Learned estimates of DFT results for possibly hypothetical materials

We ran ML-r2SCAN+rVV10 on Nd2BaAs3 in Immm (remark: 4f levels left out) and found that its estimated band gap is 0.00 eV. We ran ML-r2SCAN+D4 on Bi4SiSe7 in P-3m1 and found that its estimated band gap is 0.60 eV. We ran ML-DFT-r2SCAN on LiSb5Te2 in P2_1/c and found that its shear modulus is 12.5 GPa. When the MgPt9In2(0 0 1) surface in P4/mmm is calculated with ML-DFT-r2SCAN, the work function is 4.63 eV. We ran ML-DFT-r2SCAN on HfRhAs2 in P6_3mc and found that its bulk modulus is 144 GPa. When a dilute Sn solute in Cr in Im-3m is calculated with ML-DFT-r2SCAN, the heat of solution from its element is 1.06 eV. We ran ML-DFT-r2SCAN on RbNbO(OH)4 in P-1 and found that its electron effective mass is 5.5 electron masses. We ran ML-DD-RSH-CAM on a Hf antisite on the Sc site in MgSc2HfO6 in R3 (remark: further charges may be stable) and found that its transition level above valence band (0/-1) is 6.83 eV. We ran ML-r2SCAN+rVV10 on SrMgZnSb2 in Pnma (temperature: 300) and found that its mean lattice thermal conductivity with one isotope of each element at 300 K by the Boltzmann equation in r2SCAN is 1.18 W/(m K). When FePO4 in P2_1/c (at T = 300 K) is calculated with ML-DFT-r2SCAN, the isotopically pure lattice thermal conductivity is 2.31 W/(m K). We ran ML-r2SCANh on Ba2Ge2As3P in C2 and found that its electronic permittivity is 9.6. We ran ML-HSE06 on a learned potential's paths on vacancy-mediated O self-diffusion in CaZnGeO4 in Pnma (ion charge: -2, path: the easiest) and found that its migration barrier is 0.69 eV.